Machine-learning estimates, not calculations

According to ML-estimated HSE06, a complex of nickel on the aluminum site and yttrium on the aluminum site in alpha-Al2O3 (R-3c, no. 167) (remark: shallow levels aren't counted) has a double acceptor level (−1/−2) above E_v of 6.65 eV.